ML estimates for materials that may not exist (not first-principles results)

formula; method; remark; W_sep [J/m2]
CoSi₂(110) with a Pd₃Sn(100) overlayer; ML-r2SCAN+rVV10; this method failed a lab check; 3.88